Surrogate-model predictions

When a complex of a nitrogen interstitial and tellurium on the oxygen site in rock-salt MgO is calculated with ML-HSE06 (remark: shallow levels aren't counted), the transition level ε(1+/0) measured from the VBM is 2.94 eV.

When Br on O's site next to C on O's site in alpha-quartz SiO2 [P3221] is calculated with ML-estimated HSE06 (remark: shallow levels aren't counted), the transition level ε(0/1−) measured from the VBM is 4.51 eV.

When a complex of calcium on the hafnium site and calcium on the hafnium site in baddeleyite-type HfO₂ is calculated with estimated HSE06 (remark: shallow levels aren't counted), the transition level ε(1−/2−) measured from the VBM is 1.1 eV.

When a complex of a copper interstitial and phosphorus on the oxygen site in α-Al₂O₃ [R-3c, no. 167] is calculated with ML-HSE06 (remark: shallow levels aren't counted), the transition level ε(4+/3+) measured from the VBM is 1.27 eV.

We ran estimated HSE06 on a complex of tellurium on the oxygen site and tin on the lanthanum site in hexagonal La₂O₃ (remark: shallow levels aren't counted) and found that its transition level ε(7+/5+) measured from the VBM is 0.59 eV.

When a vacancy of As next to a vacancy of In in CuAu-I ordered InGaAs2 [P-4m2] (an ordered alloy) is calculated with estimated HSE06 (remark: shallow levels aren't counted), the transition level ε(0/2−) measured from the VBM is 0.56 eV.

We ran ML-HSE06 on a complex of strontium on the tungsten site and carbon on the sulfur site in 2H-WS₂ [P6₃/mmc, no. 194] (remark: shallow levels aren't counted) and found that its transition level ε(1+/0) measured from the VBM is 0.13 eV.

When a complex of a vacancy on the oxygen sublattice and lanthanum on the titanium site in rutile TiO₂ is calculated with ML-HSE06 (remark: shallow levels aren't counted), the transition level ε(1+/0) measured from the VBM is 3.13 eV.

When a complex of tungsten on a lattice site and oxygen on a lattice site in C [Fd-3m, no. 227] is calculated with surrogate HSE06 (remark: shallow levels aren't counted), the transition level ε(0/1−) measured from the VBM is 3.77 eV.

We ran ML-HSE06 on a complex of zirconium on the gallium site and niobium on the gallium site in wurtzite GaN [P6₃mc, no. 186] (remark: shallow levels aren't counted) and found that its transition level ε(3+/2+) measured from the VBM is 1.57 eV.

We ran estimated HSE06 on a complex of lanthanum on the germanium site and chlorine on the oxygen site in rutile GeO₂ [P4₂/mnm, no. 136] (remark: shallow levels aren't counted) and found that its transition level ε(2+/1+) measured from the VBM is 0.25 eV.

When a complex of tungsten on the gallium site and phosphorus on the gallium site in β-Ga₂O₃ [C2/m, no. 12] is calculated with ML-predicted HSE06 (remark: shallow levels aren't counted), the transition level ε(5+/4+) measured from the VBM is 1.24 eV.

We ran surrogate HSE06 on a complex of sulfur on the selenium site and phosphorus on the selenium site in 2H-WSe₂ [P6₃/mmc, no. 194] (remark: shallow levels aren't counted) and found that its transition level ε(0/1−) measured from the VBM is 0.12 eV.

We ran ML-estimated HSE06 on a complex of a cobalt interstitial and a vacancy on the arsenic sublattice in zinc-blende GaAs [F-43m, no. 216] (remark: shallow levels aren't counted) and found that its transition level ε(2+/0) measured from the VBM is 0.36 eV.

We ran estimated HSE06 on a complex of a manganese interstitial and a hydrogen interstitial in 4H-SiC [P6₃mc, no. 186] (remark: shallow levels aren't counted) and found that its transition level ε(0/1−) measured from the VBM is 3 eV.

When a complex of a vacancy on the phosphorus sublattice and oxygen on the phosphorus site in zinc-blende InP [F-43m, no. 216] is calculated with ML-estimated HSE06 (remark: shallow levels aren't counted), the transition level ε(2+/0) measured from the VBM is 0.74 eV.

When a complex of zinc on the hafnium site and scandium on the hafnium site in HfZrO₄ [Pc, no. 7] (chemically ordered alloy) is calculated with ML-estimated HSE06 (remark: shallow levels aren't counted), the transition level ε(1−/3−) measured from the VBM is 1.49 eV.

We ran ML-HSE06 on Sc on Hf's site next to Zr on Si's site in HfSiO4 [I41/amd] (remark: shallow levels aren't counted) and found that its transition level ε(0/1−) measured from the VBM is 0.7 eV.

We ran ML-estimated HSE06 on a complex of silicon on the nitrogen site and gallium on the silicon site in β-Si₃N₄ (remark: shallow levels aren't counted) and found that its transition level ε(1+/0) measured from the VBM is 1.89 eV.

When a complex of a manganese interstitial and aluminum on the zinc site in InGaZnO₄ [P2/m, no. 10] (chemically ordered alloy) is calculated with ML-estimated HSE06 (remark: shallow levels aren't counted), the transition level ε(2+/1+) measured from the VBM is 2.32 eV.

We ran ML-predicted HSE06 on a complex of phosphorus on the zinc site and calcium on the zinc site in wurtzite ZnO (remark: shallow levels aren't counted) and found that its transition level ε(3+/1+) measured from the VBM is 1.75 eV.

We ran ML-estimated HSE06 on a complex of an iron interstitial and arsenic on the oxygen site in C-type Y₂O₃ (remark: shallow levels aren't counted) and found that its transition level ε(8+/6+) measured from the VBM is 0.42 eV.

We ran ML-predicted HSE06 on a complex of sulfur on the oxygen site and chlorine on the oxygen site in monoclinic ZrO₂ (remark: shallow levels aren't counted) and found that its transition level ε(7+/5+) measured from the VBM is 0.83 eV.

When a complex of a copper interstitial and silicon on the zinc site in cubic ZnTe is calculated with ML-predicted HSE06 (remark: shallow levels aren't counted), the transition level ε(3+/1+) measured from the VBM is 0.69 eV.

We ran surrogate HSE06 on an aluminum divacancy in cubic AlAs (remark: shallow levels aren't counted) and found that its transition level ε(0/1−) measured from the VBM is 0.72 eV.

When a complex of nickel on the lanthanum site and nickel on the aluminum site in rhombohedral perovskite LaAlO₃ is calculated with surrogate HSE06 (remark: shallow levels aren't counted), the transition level ε(1+/0) measured from the VBM is 0.8 eV.

We ran ML-predicted HSE06 on a complex of a native silicon interstitial and palladium on a lattice site in Si-I (remark: shallow levels aren't counted) and found that its transition level ε(2+/1+) measured from the VBM is 0.15 eV.

When a complex of indium on a lattice site and aluminum on a lattice site in diamond-cubic Ge is calculated with ML-predicted HSE06 (remark: shallow levels aren't counted), the transition level ε(1−/2−) measured from the VBM is 0.37 eV.

When Mg on Sc's site next to interstitial Fe in cubic Sc2O3 [Ia-3] is calculated with ML-HSE06 (remark: shallow levels aren't counted), the transition level ε(1+/0) measured from the VBM is 2.91 eV.